Estimates, from a fitted model

# ML-estimated bulk modulus K [GPa]
Zn₆N₅ | 143
Si₂Ni₆Al | 187
LaZnO₃ | 145
Sm1.25Tb0.75Ni1.93Cd | 73
Al₂Mo₂C | 174
Fe4Pd | 152
Lu₂S₂O | 105
Cr₇B₃ | 271
Li₂GePbS₅ | 35.3
Fe₀.₃V₁.₇O₃ | 191
Y3Ag3Sb4 | 72
Ce₀.₈Sr₀.₂ | 16.8
KCdTlF6 | 40.2
HfAu₀.₃Al₁.₇ (P6₃/mmc) | 128
Ni0.95Sb0.05 | 183
YNi₄P₁₂ | 138
Zr₂MnBi₂Pt | 107
zirconium(IV) bromide | 10.6
Nd2SiO5 (Pnnm) | 115
Ce₄Mg₀.₂₉₅₈In₀.₆₉₀₂Co₂Ge₄ | 76
FeBiSeO | 67
Nd₂Zr₂Si₃O₁₃ | 146
Pb0.97Ge0.03 (Fm-3m) | 41.8
Zn₀.₇Be₀.₃Te | 54
cerium diphosphide | 79
EuMn₂S₅ | 54
Pd(ClO₃)₂ (P2₁) | 15.3
SmAs₅O₁₄ | 70
CsRh₂As₂ | 48.1
Mn₂.₄₃Fe₀.₄₇Sr₀.₁₂Al₁.₆₈₃Ga₀.₂₉₇Ru₃O₁₂ | 189
K₁.₀₆Na₀.₉₄MgC₂O₆ | 56
RbBaF4 | 35.0